Parameter used for Ag₃AsO₃ — ML-estimated heat of formation: -0.63 eV/atom
Yb₁₁Ir₄ (Fm3̄m) has an ML-estimated formation enthalpy of approximately -0.63 eV/atom.